ML estimates for possibly hypothetical materials:

Calculations on Ba6N3H2Cl (P-3m1, No. 164) with ML-r2SCAN+rVV10 yield a mean electron effective mass of 0.80 electron masses.

With ML-DFT-r2SCAN, we obtain for Mg2GaTaN4 (Pmn21, No. 31) a mean electron effective mass of 0.78 electron masses.

With ML-r2SCAN+rVV10, we obtain for C16H14CaV2O4 (C2/c, No. 15) a mean electron effective mass of 14.9 electron masses.

Calculations on LuFeINO7 (Cm, No. 8) with ML-r2SCAN+U yield a mean electron effective mass of 13.7 electron masses.

Calculations on C14H13NO5 (P-1, No. 2) with ML-r2SCAN+rVV10 yield a mean electron effective mass of 7.5 electron masses.

With ML-HSE06 with spin-orbit coupling where it matters, over all directions, we obtain for Sr14YLuBi14O38 (P-1, No. 2) (carriers: electrons) a mean electron effective mass of 0.67 electron masses.

Calculations on LiNaCo2F8 (P1, No. 1) with ML-r2SCAN+U yield a mean electron effective mass of 36 electron masses.

With ML-DFT-r2SCAN, we obtain for NH4HF2 (Pmna, No. 53) a mean electron effective mass of 0.60 electron masses.

With ML-r2SCAN+rVV10, we obtain for BaAg2SnSe4 (Ama2, No. 40) a mean electron effective mass of 0.251 electron masses.

Calculations on NaInCaF6 (P42nm, No. 102) with ML-DFT-r2SCAN yield a mean electron effective mass of 0.66 electron masses.

With ML-DFT-r2SCAN, we obtain for PdBi2O2(PO4)2 (P1) a mean electron effective mass of 2.9 electron masses.

Calculations on C14H24LiP (P-1, No. 2) with ML-r2SCAN+rVV10 yield a mean electron effective mass of 3.8 electron masses.

With ML-r2SCAN+rVV10, we obtain for SiTe3P6Ru3Pt (P21/m) a mean electron effective mass of 0.63 electron masses.

Calculations on KNaGa2Cl8 (R-3) with ML-r2SCAN+rVV10 yield a mean electron effective mass of 0.57 electron masses.

Calculations on RbPaSe2S (P4/mmm, No. 123) with ML-r2SCAN+rVV10 yield a mean electron effective mass of 4.2 electron masses.

With ML-DFT-r2SCAN, we obtain for FeAuO2 (C2/m, No. 12) a mean electron effective mass of 1.51 electron masses.

Calculations on Cs4NaPu3O12 (Im-3m, No. 229) with ML-DFT-r2SCAN yield a mean electron effective mass of 3.3 electron masses.

With ML-r2SCAN+rVV10, we obtain for C8H14N6S2Ga (P-1, No. 2) a mean electron effective mass of 6.5 electron masses.

Calculations on C18H16BrNO4 (P-1, No. 2) with ML-r2SCAN+rVV10 yield a mean electron effective mass of 8.9 electron masses.

Calculations on Al3H22C18N3O4 (C2/c, No. 15) with ML-r2SCAN+rVV10 yield a mean electron effective mass of 8.3 electron masses.

With ML-DFT-r2SCAN, we obtain for Sr2VO4F (C2/c, No. 15) a mean electron effective mass of 7.0 electron masses.

Calculations on Rb13Fe17O32 (I-4, No. 82) with ML-r2SCAN+U+rVV10 yield a mean electron effective mass of 8.7 electron masses.

With ML-r2SCAN+rVV10, we obtain for Sc2S2BrCl (Pmm2, No. 25) a mean electron effective mass of 1.52 electron masses.

With ML-r2SCAN+rVV10, we obtain for H17C16N2O6F5 (Pmn21) a mean electron effective mass of 8.4 electron masses.

With ML-r2SCAN+rVV10, we obtain for RbH16C25Br5N6O7 (P-1) a mean electron effective mass of 10.3 electron masses.

Calculations on Pu2O2BrCl (P4mm, No. 99) with ML-r2SCAN+rVV10 yield a mean electron effective mass of 3.8 electron masses.

Calculations on CaZrSnO4 (Imma, No. 74) with ML-r2SCAN+U yield a mean electron effective mass of 0.90 electron masses.

Calculations on CsZnPuTe3 (Cmcm, No. 63) with ML-r2SCAN+rVV10 yield a mean electron effective mass of 7.0 electron masses.

With ML-r2SCAN+rVV10, we obtain for NaSrBi (Pnma) a mean electron effective mass of 0.125 electron masses.

Calculations on PdO3 (C2/m, No. 12) with ML-r2SCAN+U+rVV10 yield a mean electron effective mass of 2.31 electron masses.

With ML-DFT-r2SCAN, we obtain for FrZn4As3 (P4/mmm) a mean electron effective mass of 0.220 electron masses.

With ML-r2SCAN+U+rVV10, we obtain for ZnGaFeNiO5 (P2221, No. 17) a mean electron effective mass of 6.3 electron masses.